Estimates from a network trained on simulations for real and hypothetical materials:

Formula, Symmetry, Case, Method, Remark, Result
Be₂SiSe₄, "I4̄, tetragonal", -, ML-r2SCAN meta-GGA, -, electronic dielectric permittivity ε_el (r2SCAN meta-GGA) 6.3
"InₓGa₁₋ₓAs (x = 0.6875)/AlAs₁₋ₓSbₓ (x = 0.5) interface, strained to InP (001)", -, -, ML-HSE06+SOC, this method failed a lab check, valence band lineup (first layer measured from the second layer) 0.1 eV
"amorphous silicon-boron-hydrogen (5 at.% Si, 79 at.% B and 16 at.% H, 1.876 g/cc)", -, -, ML-r²SCAN+rVV10, a learned potential made the glass, modulus of elasticity 171 GPa
C8H7EuO9S, P-1, -, ML-HSE06 hybrid DFT, -, predicted bandgap 2.2 eV
Cd dissolved in Al at 550 K, -, -, ML-r2SCAN meta-GGA, -, free energy of solute segregation to grain boundaries -0.4 eV
YMg₄Co, "Pmma, orthorhombic", -, "an ML model of the bands' velocities (r²SCAN, with PBEsol's spin-orbit correction)", -, unscreened plasma frequency ω_p from the r²SCAN functional 3.0 eV
Sr₂VSbO₆, "Cmc2₁, orthorhombic", "O self-interstitial (Oᵢ), in the growth regime where the defect forms most readily", ML-r²SCAN with HSE06 band edges, further charges may be stable, formation energy with the Fermi level at midgap 1.2 eV
FeNi2Ir9, P4/mmm, -, ML-r2SCAN meta-GGA, -, ω_p 4.5 eV
Se in Ag at 800 K, -, -, ML-r2SCAN meta-GGA, -, free energy of solute segregation to grain boundaries -0.3 eV
Sr₇Al₅Zn₃Ag₃, "Fm3̄m, cubic", (331) surface, ML-DFT (PBEsol), -, surface energy 0.7 J/m^2
cubic Ca (100)/orthorhombic Nb₂C (100) interface, -, -, ML-r²SCAN+rVV10, this method failed a lab check, ideal work of separation 2.1 J/m^2
In0.1875Al0.75Ga0.0625As0.1875P0.8125/GaAs0.25P0.75 on In0.0625Ga0.9375P(001), -, -, ML-HSE06+SOC, this method failed a lab check, conduction band lineup (second layer measured from the first layer) 0.5 eV
Mg₂InCr₃O₈, "R3̄m, rhombohedral", -, ML-r2SCAN meta-GGA, -, CBM effective mass 1.4 mₑ
NiCrF₅·2H₂O, "Imma, orthorhombic", -, ML-r²SCAN+U, without LO-TO splitting, highest Γ-point phonon frequency 3737 cm-1
Mg₂Ti₃O₈, "C2/m, monoclinic", -, ML-PBE0, without LO-TO splitting, highest Γ-point phonon frequency 723 cm-1
"KNbₓSb₁₋ₓO₃ (x = 0.75)/BaₓSr₁₋ₓZrO₃ (x = 0.5) interface, strained to BaTiO₃ (001)", -, -, an ML model of a dielectric-dependent hybrid+SOC, this method failed a lab check, valence band lineup (first layer measured from the second layer) 0.2 eV
Tl₂ZnO₄, "P4/ncc, tetragonal", (001) surface, ML-r2SCAN meta-GGA, -, valence band maximum below the vacuum level 6.3 eV
"a-Al₂O₃ with a Ni₃Ir overlayer, interfacial oxygen 4.5 nm⁻²", -, -, ML-r2SCAN meta-GGA, a learned potential made the glass; this method failed a lab check, "effective gate work function φ_m,eff 5.5 eV"
La₃Se₂S, "I4/mmm, tetragonal", -, ML-r²SCAN+rVV10, -, predicted bandgap 0.0 eV
amorphous Hf₀.₃₉Zr₀.₃₂Ge₀.₂₉Ox, -, -, ML-r²SCAN with HSE06's shift, a learned potential made the glass; this method failed a lab check, predicted band gap energy by the Tauc method 5.3 eV
TaIn₃, "I4/mmm, tetragonal", "In–Ta exchange defect, charge: 0", ML-r2SCAN meta-GGA, -, site-exchange energy for two neighboring atoms 2.3 eV
LaCa₆Pd₃O₁₂, "C2, monoclinic", (001) surface, ML-r2SCAN meta-GGA, -, surface energy 1.1 J/m^2
"(Na,Nb)O_x-inserted amorphous SiO₂/HfO₂ (inserted cations: 50% Na, 50% Nb)", -, -, ML-r2SCAN meta-GGA, a learned potential made the glass; this method failed a lab check; the HfO2 is largely crystalline, ΔV_th -1.03 V
BaLa3O4, P63/mmc, "neutral O vacancy, O-rich", ML-r²SCAN+rVV10, -, ΔE_f 6.7 eV
Pb₂LaCl₂F₅, "I4/mmm, tetragonal", (110) surface, ML-r²SCAN+rVV10, -, surface energy 0.5 J/m^2
KAgCd, "Pmmm, orthorhombic", -, ML-r2SCAN meta-GGA, -, E_f 0.0 eV/atom
Ba₂ThPd₅, "Cm, monoclinic", -, ML-DFT (PBEsol), -, elastic shear modulus 22 GPa
Na8LiNb4Ag3S16, Pmn21, -, ML-HSE06 hybrid DFT, -, predicted bandgap 3.0 eV
HfGe₂ deposited on diamond (111), -, -, ML-r2SCAN meta-GGA, -, interfacial energy γ 2.6 J/m^2
Y₇Zr₄TiGa₄N₄, "P3m1, trigonal", -, ML-r2SCAN meta-GGA, -, predicted bandgap 0.0 eV
amorphous SiO₂/HfO₂ gate stack with 10.9×10¹⁴ cations/cm² in its GdO_x dipole layer, -, -, ML-r2SCAN meta-GGA, a learned potential made the glass; this method failed a lab check; the HfO2 is largely crystalline, ΔV_th -0.45 V
Bi₈In₃RuTa₃WO₂₈, "P1, triclinic", (011̄) surface, ML-r2SCAN meta-GGA, -, surface energy 0.8 J/m^2